Q: What does ML-r²SCAN give for AlZn2In6CoO14 (Amm2)?
A: The formation enthalpy is -1.88 eV atom⁻¹.

Task: estimate the ML-r²SCAN+rVV10 with HSE06 band edges result for Fd-3m ZrW2(111) on C2/c SrSiO3(10-1) (remark: this method failed a lab check).
Answer: φ$_{Bn}$ 1.48 eV